Estimates from a network trained on simulations for materials that may not exist

compound  symmetry  system  method  result
Cs2La2HfSe6  C2/m, #12  at T = 300 K  ML-r²SCAN+rVV10  κ_lat without phonon-isotope scattering 1.2 W/(m·K)
ClF·HF  P21  temperature: 300  ML-r2SCAN meta-GGA  κL (avg., isotopically pure, 300 K, r2SCAN-BTE) 1.2 W/(m·K)
CaMoO4 (calcium molybdate)  C2/m, #12  at T = 300 K  ML-r²SCAN+U  κ_lat without phonon-isotope scattering 1.5 W/(m·K)
TiGeSe4  Cmc21  -  ML-r²SCAN+rVV10  κL (avg., isotopically pure, 300 K, r2SCAN-BTE) 6 W/(m·K)
SrCo3(SnO3)4  R3, #146  at T = 300 K  ML-r²SCAN+U  κ_lat without phonon-isotope scattering 6 W/(m·K)
Na3AuSe2  R-3c  at 300 K  ML-r²SCAN+rVV10  κ_lat without phonon-isotope scattering 1.6 W/(m·K)
ZrAsO4F  C2/m  at 300 K  ML-r2SCAN meta-GGA  κ_lat without phonon-isotope scattering 5 W/(m·K)
Al2AsP  P3m1  temperature: 300  ML-r²SCAN+rVV10  κL (avg., isotopically pure, 300 K, r2SCAN-BTE) 65 W/(m·K)